Estimates, from a fitted model

For each compound: ML-estimated static dielectric constant; ML-estimated microhardness [GPa]; ML-estimated bulk modulus B [GPa]; ML-estimated band gap [eV]
I41/amd Y0.86Bi0.14PO4: 10.3 6.6 130 6.04
Ba2HoTaNd0.0005Tb0.0175O6.036: 33.3 8.2 160 4.49
V2LaLiH4SiO7: 9.5 5.9 80 2.49
Ba1.44Sr0.48Ce0.04Nd0.04MgGe2O7: 9.5 5.7 80 5.01
Ti2Co2O7: 21.4 11.7 200 1.64
AgHg2ClO5: 11.1 1.15 41 3.20
Re2Ga3Rb5O14: 8.3 3.30 40 3.22
MgSiSb2: 12.4 4.33 51 1.36
Zr2TbI5: 10.0 1.73 26 1.04
NbTiYO6: 25.2 7.1 150 3.62
K2ZnI4: 5.8 0.435 11 4.28
Si2P2O: 9.3 7.7 46 2.50
Be0.3Mg0.7O: 9.5 9.5 170 8.00
Be0.19Mg0.81O: 9.9 9.6 170 7.78
AgBC: 12.0 9.3 130 1.41
Zr4Cu3CaO12: 45.4 11.4 190 2.10